formula  theory  remark  density [g/cm³]
amorphous iron-hafnium-boron alloy (63 at.% Fe, 21 at.% Hf and 16 at.% B)  ML-r²SCAN  a learned potential made the glass  9.73
amorphous Co58B23Si19  ML-r²SCAN  a learned potential made the glass  7.29
amorphous Ge28Sn7Te65  ML-r2SCAN+rVV10  a learned potential made the glass  5.56
amorphous Hf86Si10Sr4 oxide  ML-r2SCAN+rVV10  a learned potential made the glass  8.57
a-Nb-Hf-O (cation ratio Nb:Hf = 74:26)  ML-r2SCAN+rVV10  a learned potential made the glass  5.29
amorphous Ba-doped Bi2O3 (18 cation % Ba)  ML-r2SCAN+rVV10  a learned potential made the glass  7.57
amorphous Cu33Ta31Si21W15 oxide  ML-r2SCAN+rVV10  a learned potential made the glass  5.69
amorphous iron-lanthanum-cobalt-phosphorus alloy (48 at.% Fe, 24 at.% La, 3 at.% Co and 25 at.% P)  ML-r²SCAN  a learned potential made the glass  6.40
a-In-Zn-Ga-Sn-O (cation ratio In:Zn:Ga:Sn = 39:25:22:14)  ML-r2SCAN+rVV10  a learned potential made the glass  6.26
amorphous Ni48Ti39N13  ML-r²SCAN  a learned potential made the glass  6.69
amorphous Ge16Si11Te62Se11  ML-r2SCAN+rVV10  a learned potential made the glass  4.93
amorphous Bi93Si7 oxynitride with 16% N  ML-r2SCAN+rVV10  a learned potential made the glass  7.96
a-In-Sn-Si-O (cation ratio In:Sn:Si = 50:36:14)  ML-r2SCAN+rVV10  a learned potential made the glass  6.17
amorphous Ga67As33 oxide  ML-r2SCAN+rVV10  a learned potential made the glass  4.78
amorphous In72Sr18B10 oxide  ML-r2SCAN+rVV10  a learned potential made the glass  6.09
amorphous iron-silicon-boron alloy (62 at.% Fe, 9 at.% Si and 29 at.% B)  ML-r²SCAN  a learned potential made the glass  6.81